Task: estimate the ML-r2SCAN meta-GGA result for Rh-doped Al at 400 K.
Answer: free energy of segregation to grain boundaries -0.52 eV